Calculated results with some random noise added

According to approximate HSE06, a complex of an aluminum atom occupying a silicon site and a hydrogen interstitial in hafnon, HfSiO4 has a complex binding energy for total charge +1 of 0.36 eV.

At the approximate HSE06 level, a complex of a gallium atom occupying an aluminum site and gallium at an aluminum site in θ-Al2O3 (space group C2/m) shows a charge-neutral pair binding energy of -0.42 eV.

At the approximate HSE06 level, a single Ga atom replacing Si next to an interstitial C atom in 4H-SiC shows a pair binding energy for a Fermi level at the conduction band's bottom of -0.76 eV.

According to approximate HSE06, one Ba atom in place of a host Hf atom paired with the O monovacancy at nearest-neighbour distance in monoclinic HfO2 (space group P21/c) (remark: the host may rearrange around Ba_Hf(0)) has a binding energy (positive if they attract) (between neutral defects) of 8 eV.

According to approximate HSE06, the Si_Al-Si_Al pair in zinc-blende AlAs has a complex binding energy with E_F at the conduction band's bottom of 0.26 eV.

According to approximate HSE06, Sc substituting for Al paired with a N interstitial in wurtzite AlN has a binding energy, neutral complex from neutral partners of 0.41 eV.

At the approximate HSE06 level, Ga in place of one Si atom next to a S atom occupying a Si site in diamond cubic Si shows a binding energy evaluated at the conduction band's bottom of 0.76 eV.

According to approximate HSE06, substitutional Mg on the Si site directly beside a single Sn atom replacing Si in quartz (SiO2) (space group P3221) has a binding energy for Mg_Si(-2) + Sn_Si(0) → Mg_Si–Sn_Si(-2) of 0.27 eV.

At the approximate HSE06 level, a nearest-neighbor pair of Sc in place of one Hf atom and a Ga atom occupying a Hf site in HfZrO4 (space group Pc) (an ordered alloy) (remark: Ga_Hf–Sc_Hf(-4) can rearrange into a lower defect; some electrons of Ga_Hf–Sc_Hf(-4) may be the host's own; the host may rearrange around Ga_Hf–Sc_Hf(-4); some electrons of Ga_Hf(-3) may be the host's own; the host may rearrange around Ga_Hf(-3)) shows a binding energy (positive if they attract) (Ga_Hf(-3) + Sc_Hf(-1) → Ga_Hf–Sc_Hf(-4)) of -0.15 eV.

At the approximate HSE06 level, a Ga_i interstitial beside P on the N site in wurtzite GaN shows a charge-neutral pair binding energy of 0.39 eV.

According to approximate HSE06, Nb occupying one Zr site and Cl on the O sublattice side by side in monoclinic ZrO2 has a binding energy evaluated at the conduction band's bottom of 1.09 eV.

At the approximate HSE06 level, the Si_In-Zr_In complex in bixbyite In2O3 shows a binding energy (positive if they attract) (Fermi level at the conduction band's bottom) of 0.06 eV.

According to approximate HSE06, an extra H atom between lattice sites in the first coordination shell of B on the Ge sublattice in zinc-blende SiGe (an ordered alloy) has a neutral complex dissociation energy of 1.88 eV.

At the approximate HSE06 level, the Li_Ga-Zn_Ga pair in beta-Ga2O3 shows a stabilization energy of the pair in Li_Ga(+1) + Zn_Ga(-1) → Li_Ga–Zn_Ga(0) of 1.11 eV.

At the approximate HSE06 level, the Be-on-B substitution paired with a vacant B site at nearest-neighbour distance in cubic BN (remark: Be_B–v_B can rearrange into a lower defect) shows a charge-neutral pair binding energy of 0.76 eV.

At the approximate HSE06 level, a nearest-neighbor pair of Cl substituting for S and Cl replacing a S atom in 2H-WS2 (space group P63/mmc) shows a binding energy of the complex formed via Cl_S(0) + Cl_S(0) + e⁻ → Cl_S–Cl_S(-1) of 0.19 eV.